Values estimated by a neural network for real and hypothetical materials:

* sodium tetratungstate (Na$_{2}$W$_{4}$O$_{13}$) (C2/m, #12): ML-HSE06 predicted smallest direct gap including spin–orbit coupling (SOC) 3.13 eV
* As$_{2}$SeO$_{7}$ (Pmn2$_{1}$, #31): ML-HSE06 predicted smallest direct gap including spin–orbit coupling (SOC) 4.84 eV
* Sr3La2YGe6Se18 (P-1): ML-HSE06 predicted smallest direct gap including spin–orbit coupling (SOC) 1.52 eV
* Bi$_{15}$NaO$_{8}$F$_{32}$ (P1, #1): ML-HSE06 predicted smallest direct gap including spin–orbit coupling (SOC) 4.44 eV